Surrogate-model predictions

ML-r²SCAN+rVV10 gives a hexagonal GaN(10-10)/rhombohedral InF<sub>3</sub>(10-14) stack a work of separation of 2.2 J/m².
ML-r²SCAN+rVV10 predicts that LiAlO<sub>2</sub>(100) with a Ba(110) overlayer (remark: this method failed a lab check: a work of adhesion's change between two substrates) has a work of separation of 0.4 J/m².
ML-r²SCAN+rVV10 predicts that a cubic FeNi<sub>3</sub>(100)/monoclinic Ni<sub>3</sub>Sn<sub>4</sub>(100) stack has a work of separation of 3.4 J/m².
ML-r²SCAN+rVV10 gives a tetragonal Nb<sub>5</sub>Te<sub>4</sub>(110)/ε-Ni<sub>3</sub>N(10-11) stack a work of separation of 2.3 J/m².